Surrogate-model predictions

Compound	Case	Functional	Eb (positive means attraction) for Fermi level at the conduction band minimum [eV]
monoclinic HfO2	Te atom occupying an O lattice site complexed with a Zr atom occupying a Hf lattice site	ML-predicted DFT-HSE06	0.44